Machine-learning estimates, not calculations

ML-predicted HSE06 predicts that As substituting for O paired with an extra, interstitial H atom in theta-Al2O3 (remark: shallow levels aren't counted) has a transition level below conduction band (+4/+2) of 6.01 eV.
ML-hybrid DFT (HSE06) predicts that Bi on Si's site next to vanadium (V, which isn't a vacancy) on Si's site in diamond cubic Si in Fd-3m (remark: shallow levels aren't counted) has a trap depth Ec − Et (+/0) of 0.73 eV.
estimated HSE06 gives Mg replacing a La atom paired with Sc replacing a La atom in hexagonal La2O3 (remark: shallow levels aren't counted) a distance of the +1/-1 level below the conduction band of 4.44 eV.
estimated HSE06 predicts that Be replacing an In atom paired with a W atom occupying a Ga site in In0.5Ga0.5As, with In and Ga in alternate (001) planes (the real alloy is mostly random) (remark: shallow levels aren't counted) has a charge transition level (+1/0) below the conduction band minimum of 0.18 eV.
estimated HSE06 gives Al occupying one Zr site next to the Sc-on-Zr substitution in HfZrO4 in Pc (an ordered alloy) (remark: shallow levels aren't counted) a ε(+1/0) measured down from the conduction band edge of 5.03 eV.
ML-estimated HSE06 gives the N_O-Fe_i pair in bixbyite In2O3 in Ia-3 (remark: shallow levels aren't counted) a transition level below conduction band (+3/+2) of 1.94 eV.
ML-estimated HSE06 predicts that Zn at an In site beside Si on the P site in ZB InP (remark: shallow levels aren't counted) has a E_C − ε(-1/-2) of 0.83 eV.
surrogate HSE06 gives Sn on the Ga sublattice paired with P substituting for Ga at nearest-neighbour distance in wurtzite GaN in P63mc (remark: shallow levels aren't counted) a transition level below conduction band (+3/+1) of 0.85 eV.
ML-HSE06 predicts that the nearest-neighbour pair of substitutional Ca on the Al site and the As_N substitutional defect in wurtzite AlN (remark: shallow levels aren't counted) has a +2/+1 thermodynamic level below the CBM of 4.39 eV.
ML-estimated HSE06 gives the nearest-neighbour pair of one Cu atom in place of a host Zn atom and one Be atom in place of a host Zn atom in wurtzite ZnO (remark: shallow levels aren't counted) a E_C − ε(+1/0) of 2.33 eV.
ML-HSE06 gives a nearest-neighbor pair of P replacing an O atom and Hf in place of one La atom in rhombohedral LaAlO3 (remark: shallow levels aren't counted) a CBM-referenced depth of ε(+4/+2) of 3.48 eV.
estimated HSE06 gives a nearest-neighbor pair of a H interstitial and C substituting for O in rutile SnO2 in P42/mnm (remark: shallow levels aren't counted) a CBM-referenced depth of ε(+7/+5) of 1.97 eV.
ML-HSE06 predicts that the Mo_Ga substitutional defect with substitutional Sc on the Ga site as its nearest neighbour in β-Ga2O3 (remark: shallow levels aren't counted) has an energy of the +2/+1 transition below the conduction band bottom of 2.14 eV.
ML-estimated HSE06 predicts that the 1NN complex of the O vacancy with the Mo_Ti substitutional defect in rutile TiO2 (remark: shallow levels aren't counted) has a transition level below conduction band (+4/+3) of 1.07 eV.
estimated HSE06 gives a nearest-neighbor pair of rhenium on the hafnium site and a sodium atom occupying a silicon site in hafnon, HfSiO4 (remark: shallow levels aren't counted) a depth of the +1/0 level below the CBM of 5.8 eV.
estimated HSE06 predicts that the Ti_Hf-H_i pair in monoclinic HfO2 (remark: shallow levels aren't counted) has a transition level below conduction band (+1/0) of 2.33 eV.